La$_{3}$Yb$_{2}$Al$_{5}$FeS$_{15}$ in I-42d by ML-QSGW → estimated band gap E$_{g}$ 3.19 eV
Au$_{4}$SiSe$_{4}$ in Pban, 300 K by ML-r2SCAN+rVV10 → phonon thermal conductivity of the isotopically pure crystal 1.03 W/m-K
YMgZnGa$_{2}$ in I-4m2 by ML-r2SCAN → ħω_p 4.72 eV
LiBeAs in F-43m by ML-r2SCAN → shear modulus μ 62 GPa
ordered AgIn$_{0.5}$Al$_{0.5}$Te$_{2}$ in I-4, 300 K by ML-r2SCAN+rVV10 → phonon thermal conductivity of the isotopically pure crystal 1.41 W/m-K
NdBi$_{2}$O$_{3}$F$_{3}$ in C2 by ML-r2SCAN+rVV10 → hole eff. mass 3.20 m0
Hf2Co2AlSb in P-4m2 by ML-G0W0 with spin-orbit coupling → estimated band gap E$_{g}$ 0.85 eV
Mn2CuH20PdC6O20 in P-1 by ML-r2SCAN+U (remark: without LO-TO splitting) → top zone-centre optical mode 3670 cm^-1
amorphous Hf44Nb42Zr14 oxide by ML-r2SCAN+rVV10 (remark: a learned potential made the glass) → density 6.61 g/cm³
Hf in Cu at 700 K by ML-r2SCAN → ΔG$_{seg}$ at grain boundaries -0.84 eV
Ca$_{9}$Mn$_{3}$Mo$_{4}$O$_{24}$ in Pmmm by ML-r2SCAN (remark: without LO-TO splitting) → top zone-centre optical mode 827 cm^-1
tetragonal Ba$_{2}$ZrO$_{4}$(001) covered by B2 TbMg(100) by ML-r2SCAN+rVV10 (remark: this method failed a lab check) → separation work 1.26 J m-2
monolayer α-In$_{2}$Se$_{3}$ (tetrahedral In down) supported on TaN(100) by ML-r2SCAN+rVV10 with HSE06 band edges (remark: this method failed a lab check) → Schottky barrier to the conduction band 0.15 eV
Tl3SbSe2S2 in C2, interstitial Li by ML-r2SCAN+rVV10 with HSE06 band edges (remark: further charges may be stable) → ε(0/+1) − E$_{v}$ 1.40 eV
LaSc3(AlO3)4 in C2/c, (11-1) surface by ML-r2SCAN → E$_{surf}$ 1.46 J m-2
hexagonal Ti$_{2}$InN(0001) on a cubic CdTe(110) substrate by ML-r2SCAN+rVV10 with HSE06 band edges (remark: this method failed a lab check) → Schottky barrier to the conduction band -0.16 eV
KNaWO$_{4}$ in P3m1 by ML-HSE06 → enthalpy of formation -2.18 eV per atom
I41/a CaZnF4(112) on P42/mnm ZnF2(100), fit 2 by ML-r2SCAN+rVV10 (remark: this method failed a lab check) → separation work 1.21 J m-2
Na$_{2}$Ta$_{3}$S$_{6}$ in P-62m by ML-r2SCAN → shear modulus μ 37.7 GPa
Ni(111) on Ta2C(01−12) (anti-CdI2 structure) by ML-r2SCAN+rVV10 (remark: this method failed a lab check) → ideal work of separation (W$_{sep}$) 4.17 J m-2
PbICl (lead chloride iodide) in Pnma, (101) surface by ML-r2SCAN+rVV10 → E$_{surf}$ 0.27 J m-2
Sr5Mg4V6O24 in Fddd by ML-HSE06 → enthalpy of formation -2.86 eV per atom
a-Si$_{26.8}$La$_{9.9}$O$_{52.5}$N$_{10.7}$ by ML-r2SCAN (remark: a learned potential made the glass) → estimated band gap (tail states included) 3.61 eV
KZrTi$_{2}$N$_{4}$ in P2$_{1}$/m by ML-r2SCAN → enthalpy of formation -1.58 eV per atom